Estimated by a model fitted to DFT

Formula & Theory & W_sep [J/m^2] \\
\hline
A15 Nb3Te (100) on a body-centered tetragonal In (110) substrate & estimated r2SCAN+rVV10 & 2.4 \\